All values below are estimates from a machine-learned model of what the named method would give, not calculations or measurements. Some random noise has been added.

In the case of a single Pt atom replacing Si directly beside a single O interstitial in SiGe, ordered as zinc blende (the real alloy is random) (remark: all defects neutral), the defect-pair binding energy from ML-predicted HSE06 is about 0.43 eV.
For a defect pair in Ge (Fd-3m) with a substitutional Zn atom next to As at a site normally held by Ge, the binding energy (energy released when two neutral defects form a neutral pair) at the ML-predicted HSE06 level of theory is about 1.4 eV.
As for the Co interstitial paired with one S atom in place of a host Si atom at nearest-neighbour distance in SiGe, ordered as zinc blende (the real alloy is random) (remark: all defects neutral), the defect-pair binding energy with ML-predicted HSE06 comes out at 1.4 eV.
Going by ML-predicted HSE06, the neutral complex binding energy for the first-neighbour pair formed by the Pt interstitial and Be substituting for Si in silicon should be 2.2 eV.
For reference, the ML-predicted HSE06 binding energy (separated minus paired, all defects neutral) for a complex of one C atom in an interstitial position and the Ca-on-Ge substitution at nearest-neighbour separation in SiGe, ordered as zinc blende (the real alloy is random) is 1.9 eV.
In the ML-predicted HSE06 description of a vacancy with three Al and one In on neighbouring lattice sites in Si (Fd-3m) (remark: all defects neutral), the cumulative binding energy is 5.32 eV.
System: the nearest-neighbour pair of the Co interstitial and one H atom in place of a host Ge atom in Ge; functional: ML-predicted HSE06; defect binding energy (pair and separate parts all uncharged, positive means bound): 2.68 eV.
The defect binding energy (pair and separate parts all uncharged, positive means bound) for Al on the Ge sublattice directly beside Co on the Ge sublattice in SiGe, according to ML-predicted HSE06, is 0.0 eV.
For reference, the ML-predicted HSE06 pair binding energy for the Nb_Ge substitutional defect and substitutional Ca on the Ge site side by side in SiGe, ordered as zinc blende (the real alloy is random) (remark: all defects neutral) is 2.06 eV.
With ML-predicted HSE06, the binding energy (energy released when two neutral defects form a neutral pair) for Ca occupying one Si site in the first coordination shell of one Al atom in an interstitial position in SiGe is 2.60 eV.
Our ML-predicted HSE06 estimate of the defect-pair binding energy for a single S interstitial directly beside substitutional Co on the Si site in silicon (remark: all defects neutral) is about 1.34 eV.
For an interstitial Zr atom attached to a vacancy with two Se on neighbouring lattice sites in germanium, we find the ML-predicted HSE06 neutral-interstitial binding energy to be 2.8 eV.
For Sc substituting for Si directly beside Al on the Si sublattice in SiGe, ordered as zinc blende (the real alloy is random), the ML-predicted HSE06 neutral-pair binding energy (positive when the pair is more stable than its separate neutral parts) is about 0.5 eV.
Checked the ML-predicted HSE06 interstitial-to-cluster binding energy for a single F interstitial added to a cluster of one Bi substituted next to a vacancy in germanium (remark: all defects neutral) and got about 1.7 eV.
The pair dissociation energy (energy needed to split the neutral pair into isolated neutral defects) that ML-predicted HSE06 assigns to a complex of Co at a site normally held by Ge and a single Si vacancy at nearest-neighbour separation in SiGe is 1.5 eV.
